Approximate values: calculated results with some random noise added.

For a system consisting of trigonal InSiTe3(0001) with a trigonal BaMg2As2(0001) overlayer, the approximate r²SCAN+rVV10 with HSE06 band edges valence offset (film less substrate) is about 0.7 eV.
Checked the approximate r²SCAN segregation energy at the deepest site for beryllium in copper at 400 K and got about -0.78 eV.
Our approximate r²SCAN (VASP, relaxed) estimate of the shift of the electron barrier for Sb for Si in plane 1 (site 2, with 3 Ti and 4 Si as neighbours) at a contact of amorphous Ti0.62Si0.38 on Si, sample 2 is about 0.0 eV.
Approximate HSE predicts the binding energy (positive if they attract) (between neutral defects) for the Ga–S complex (Ga_i–S_O) in beta-gallium(III) oxide (C2/m, monoclinic) to be about 0.2 eV.
In approximate r²SCAN, the upper bound on the migration barrier (in all three dimensions) associated with vacancy-mediated Ta diffusion on the Ge sublattice in rutile germania (triply negative) is 4.8 eV.
When the O–P complex (O_i–P_Ge) in germanium (Ge) is treated with approximate HSE, the binding energy (positive if they attract) (between neutral defects) is about 0.12 eV.
In approximate r²SCAN, the unrelaxed work of separation associated with a-ZrO2 with a largely disordered Au3Ba overlayer, interfacial oxygen 7 nm⁻² (remark: a learned potential made the glass) is about 1.9 J/m².
For the hole barrier from the first layer into the second of CdS/Hg0.6875Cd0.3125S on InP(001), approximate HSE06 + SOC yields about -0.43 eV.
As for vacancy-mediated Ag diffusion on the Zr sublattice in rock-salt zirconium mononitride, the top of the highest hop in which the guest moves with approximate r²SCAN comes out at about 0.5 eV.
The table lists the approximate HSE06 + SOC shift of the electron barrier for As_Si at the a-Mo0.33Si0.67/Si contact (sample 1, plane 1, site 2, neighbours: 2 Mo, 3 Si) as about 0.1 eV.
Approximate r²SCAN predicts the segregation energy (from the interior of In0.5Al0.5As) for Ga substituting for Al or In at the In0.5Al0.5As/InP(001) interface (0.72·10¹⁴ at./cm²) to be -0.06 eV.
The approximate r²SCAN+rVV10 functional places the work of separation for 4H SiC(10-10) grown on cubic RbHgF3(100) at 3.5 J/m².
For reference, the approximate r²SCAN+rVV10 with HSE06 band edges electron barrier from the lower sheet into the upper for a bilayer with SnS2 on top of HfNCl is about -0.96 eV.
Based on approximate HSE06 + SOC, the segregation energy from the bulk for the P-doped a-Ni0.50Si0.50/Si contact (sample 2, dopant on Si site 1 in the film, coordination 3 Ni + 4 Si) is estimated at -0.26 eV.
